Surrogate-model predictions for materials that may not exist:

| formula | space group | case | functional | result |
|---|---|---|---|---|
| CaBe$_{2}$GeSe$_{4}$ | I222 | (001) facet | ML-r2SCAN+rVV10 | IP 5.29 eV |
| HoAgAl | P$\bar{6}$2m | (11$\bar{2}$1) facet | an ML model of the study of adsorption in HSE06+D4 (starting from r2SCAN's structures) | adsorption energy E$_{ads}$ of OH calculated using HSE06 with the D4 dispersion correction -2.40 eV |
| Zn$_{4}$O$_{2}$NBr | I$\bar{4}$ | - | ML-HSE06 hybrid DFT | predicted electronic band gap 2.31 eV |
| Y$_{2}$HfC$_{2}$ | P$\bar{3}$m1 | - | ML-r2SCAN meta-GGA | direction-averaged coefficient of linear thermal expansion (CLTE) at room temperature 6.8 ppm/K |